# ML estimates

Pd2Ga on Ge (110); ML-r2SCAN; interface energy: 0.6 J/m²
SrGe on ZnSe(001); ML-r2SCAN; interface energy: -1.4 J/m²
MgPd on ZnO (000-1); ML-r2SCAN; interface energy: -0.9 J/m²
NiSi2 on O-terminated diamond (111); ML-r2SCAN; interface energy: -5.1 J/m²
Ti3Pt on ZnTe (001); ML-r2SCAN; interface energy: 0.5 J/m²
VIr on β-Ga2O3 (100); ML-r2SCAN; interface energy: 1.0 J/m²
Ni5Ga3 on β-Ga2O3 (001); ML-r2SCAN; interface energy: 1.6 J/m²
Er on GaN(000-1); ML-r2SCAN; interface energy: -3.2 J/m²
Ir on AlN (0001); ML-r2SCAN; interface energy: 2.6 J/m²
Fe3Si on Si (001), with interfacial Al; ML-r2SCAN; interface energy: 2.0 J/m²
YIr on ZnSe (110); ML-r2SCAN; interface energy: -0.7 J/m²
VZn3 on InGaAs2 (110); ML-r2SCAN; interface energy: 0.9 J/m²
PtSi on GaN (10-10); ML-r2SCAN; interface energy: 1.0 J/m²
Ta2Ni on Ga2AsP (001); ML-r2SCAN; interface energy: 0.6 J/m²
WIr3 on diamond(001); ML-r2SCAN; interface energy: 4.6 J/m²
Ti2Pd3 on GaAs (001); ML-r2SCAN; interface energy: 0.4 J/m²
V2AlC on 4H-SiC (000-1); ML-r2SCAN; interface energy: 0.4 J/m²
TiGe2 on ZnTe(110); ML-r2SCAN; interface energy: 1.1 J/m²
Ta2AlC on ZnS (001); ML-r2SCAN; interface energy: 0.2 J/m²
Rh on AlN(000-1); ML-r2SCAN; interface energy: 2.3 J/m²
TiAl on Si (111); ML-r2SCAN; interface energy: 0.3 J/m²
IrGe on AlSb (001); ML-r2SCAN; interface energy: 0.4 J/m²
CoSi on AlGaN2 (000-1); ML-r2SCAN; interface energy: 1.8 J/m²
Ru on β-Ga2O3 (100); ML-r2SCAN; interface energy: 3.1 J/m²
Pd3B on AlSb (001); ML-r2SCAN; interface energy: -0.3 J/m²
CrB on BAs (001); ML-r2SCAN; interface energy: 2.4 J/m²
Hf2Ga on ZnO (0001); ML-r2SCAN; interface energy: -5.5 J/m²
PdCoO2 on ZnSe (110); ML-r2SCAN; interface energy: -0.9 J/m²
AgZn on 4H-SiC (0001); ML-r2SCAN; interface energy: 1.8 J/m²
Sc3CoC4 on H-terminated diamond (001); ML-r2SCAN; interface energy: 1.7 J/m²
TiC on Si (001); ML-r2SCAN; interface energy: 1.1 J/m²
AuPb2 on AlGaSb2 (110); ML-r2SCAN; interface energy: 0.5 J/m²